Estimated by a model fitted to DFT

* orthorhombic In4Se3(100) grown on cubic LiF(100): ML-r2SCAN+rVV10 ideal work of separation 0.32 J/m²
* cubic Ti3AlN(100) grown on cubic ZrN(100): ML-r2SCAN+rVV10 ideal work of separation 2.17 J/m²
* Cmcm La3TaO7(001) on P-43m Cu3TaS4(110): ML-r2SCAN+rVV10 ideal work of separation 0.95 J/m²
* Fd-3m SrPd2(110) on P-3m1 HfSe2(0001): ML-r2SCAN+rVV10 (remark: this method failed a lab check: work of separation) ideal work of separation 1.22 J/m²
* hexagonal LaCu2(0001) grown on cubic BP(111)A: ML-r2SCAN+rVV10 (remark: this method failed a lab check: work of separation) ideal work of separation 2.3 J/m²
* trigonal GeO2(01-11) grown on cubic BN(110): ML-r2SCAN+rVV10 ideal work of separation 1.48 J/m²
* cubic HfC(100) grown on cubic HoRh(110): ML-r2SCAN+rVV10 ideal work of separation 2.5 J/m²
* I4/mmm TiH2(112) on Pmc21 AlGaN2(100) [wurtzite (11-20)]: ML-r2SCAN+rVV10 (remark: this method failed a lab check: work of separation) ideal work of separation 2.03 J/m²
* tetragonal MnGa(001) grown on tetragonal CuInS2(103): ML-r2SCAN+rVV10 (remark: this method failed a lab check: work of separation) ideal work of separation 2.4 J/m²
* Ga(010) in contact with rock salt-structured SrO(110): ML-r2SCAN+rVV10 (remark: this method failed a lab check: a work of adhesion's change between two substrates) ideal work of separation 1.48 J/m²
* Fd-3m Bi2Ir2O7(111) on Fm-3m Cs2PtCl6(111): ML-r2SCAN+rVV10 (remark: this method failed a lab check: work of separation) ideal work of separation 0.86 J/m²
* Fm-3m PtIn2(110) on P-3m1 HfS2(0001): ML-r2SCAN+rVV10 (remark: this method failed a lab check: work of separation) ideal work of separation 0.53 J/m²